Crystal  Space group  Method  Remark  top zone-centre optical mode [cm^-1]
W3Tl4TiO16  P-421m, tetragonal  ML-r2SCAN+U  without LO-TO splitting  918
SiAs2Se4  R-3m  ML-r2SCAN meta-GGA  without LO-TO splitting  300